triclinic Ir2MoZr [P-1, triclinic] by ML-DFT (r2SCAN) -> worst-axis resistivity scaling figure of merit ρ0 × λ 16.8 ×10⁻¹⁶ Ω m²